Crystal	Case	Functional	Remark	E(+/0) - E_VBM [eV]
tetragonal zinc orthotitanate	H(i)	ML-hybrid DFT (HSE06)	further charges may be stable	3.58